Within ML-r²SCAN+rVV10, hexagonal Hf₅Ge₃(10-10) on a tetragonal PbTiO₃(100) substrate is found to have a potential step due to the interface dipole of 0.23 eV.